Output of a DFT surrogate for possibly hypothetical materials.

melt-quenched amorphous 47.2Al2O3-38B2O3-14.8MgO (mol%) | ML-r2SCAN with HSE06's shift (remark: a learned potential made the glass; this method failed a lab check) | predicted Tauc gap 6.43 eV
Rb2Al2P2O in C2/m | ML-r2SCAN+U | heat of formation -1.31 eV per atom
CoSn(10-10) on a Li3P(0001) substrate | ML-r2SCAN+rVV10 (remark: this method failed a lab check) | ideal work of separation 1.29 J m-2
KClO4 in I41/a, tetragonal | ML-r2SCAN | static dielectric constant ε0 5.09
Ni3Si on AlP(110) | ML-r2SCAN with HSE06 band edges (remark: this method failed a lab check) | electron injection barrier 0.68 eV
Mg3H5F in P2/m, monoclinic, interstitial F | ML-HSE06 (remark: further charges may be stable) | ε(0/−1) − Ev 1.62 eV
CuTe(001)/Na3Sb(0001) interface | ML-r2SCAN+rVV10 with HSE06 band edges (remark: this method failed a lab check) | electron injection barrier 0.78 eV
Ir3Pd on an a-Al2O3 substrate | ML-r2SCAN (remark: a learned potential made the glass; this method failed a lab check) | effective work function of the metal on the dielectric 4.94 eV
MgGa2O4 in Cm | ML-HSE06 | electronic contribution to the dielectric constant 3.42
CoPt2(01-11) slab in P-3m1, trigonal | ML-r2SCAN | hydrogen adsorption energy calculated with the r²SCAN functional -0.48 eV
BAsO3Se in P21, monoclinic | ML-r2SCAN+U and HSE06 | static dielectric constant ε0 5.50
Sc4C2BiS in P-6m2, hexagonal | ML-PBEsol | heat of formation -1.10 eV per atom